InP/InAlAs (81.25% In) heterojunction, (001) orientation, at the in-plane lattice constant of GaAs
functional: ML-HSE06 with spin–orbit coupling
remark: this method failed a lab check
hole barrier from the first layer into the second: -0.48 eV

Ba(110) on BaF2(111) (fluorite structure)
functional: ML-r2SCAN+rVV10 with HSE06 band edges
electron barrier: 1.17 eV

Sr-La-In compound SrLa2In2 in P4/mbm
functional: ML-r2SCAN
plasma frequency: 2.22 eV

CuMnP2O8 in P2_1/m
functional: ML-HSE06
predicted band gap: 1.77 eV

amorphous TiO2–ZrO2 (92 mol% TiO2, 8 mol% ZrO2)
functional: ML-r2SCAN with HSE06's shift
remark: a learned potential made the glass; this method failed a lab check
predicted Tauc gap: 4.01 eV

MgAlF5 (magnesium aluminum fluoride) in C222_1, Mg-on-Al antisite defect (Mg_{Al})
functional: ML-r2SCAN with HSE06 band edges
remark: further charges may be stable
transition level above valence band (0/-1): 3.19 eV

Ba2PuHfO6 (barium plutonium hafnium oxide) in C2/m
functional: ML-r2SCAN
hole mass: 7.3 m_e

Au2HfGa in I4/mmm, (112) surface
functional: an ML model of the study of adsorption in HSE06+D4 (starting from r2SCAN's structures)
adsorption energy of Cl by HSE06+D4: -1.95 eV

GaLiGe2N4 in I-4
functional: ML-r2SCANh
formation energy: -0.50 eV/atom

bilayer TaCoTe2
functional: ML-r2SCAN+rVV10
remark: this method failed a lab check
work of separation: 0.372 J/m²

C14H12BeN8S2 in P-1
functional: ML-r2SCAN+rVV10
electron effective mass: 5.7 m_e

monolayer TiS3 in contact with Al(111)
functional: ML-r2SCAN+rVV10 with HSE06 band edges
remark: this method failed a lab check
electron barrier: 0.16 eV

Ca3Zr7Ni7Sb2Au16 in P-62m
functional: ML-r2SCAN
plasma frequency: 2.68 eV

Ca5AuGe2 (calcium gold germanide) in I4/mcm
functional: ML-r2SCAN
plasma frequency: 1.73 eV

TiS2 (titanium disulfide) in P-42m
functional: ML-r2SCAN+rVV10
mean linear thermal expansion at 300 K: 15.5 ppm/K

amorphous (Al2O3)0.307(SnO2)0.549(MgO)0.144
functional: ML-r2SCAN+rVV10
remark: a learned potential made the glass
density: 4.94 g/cm³

Ca2GeF8 in I-42m
functional: ML-HSE06
electronic permittivity: 2.00

Na2Se3 (sodium triselenide) in R-3m, (11-23)-oriented surface, from the bulk band edges
functional: ML-HSE06
ionization potential: 5.05 eV

amorphous SiO2–HfO2 dielectric stack incorporating a layer of Rb–Ce–O with cation fractions of 75% Rb and 25% Ce
functional: ML-r2SCAN
remark: a learned potential made the glass; this method failed a lab check; the HfO2 is largely crystalline
threshold shift: -1.559 V

ScGa2 on Si(110), with segregated In
functional: ML-r2SCAN with HSE06 band edges
remark: this method failed a lab check
electron barrier: 0.41 eV

SrSiO3 in P63cm, Sr vacancy
functional: ML-HSE06
remark: further charges may be stable
transition level above valence band (+1/0): 0.48 eV

amorphous Ga9Si21Te70 (at.%)
functional: ML-r2SCAN+D3
remark: a learned potential made the glass
predicted gap without tail states: 1.20 eV

crystalline Nb3TaC4 electrode on a-HfSiO4, with 4.5 interfacial O atoms per nm²
functional: ML-r2SCAN
remark: a learned potential made the glass
unrelaxed work of separation: 1.72 J/m²

Zr-Rh-Ga compound ZrRhGa2 in P4/mmm
functional: ML-r2SCAN
plasma frequency: 5.02 eV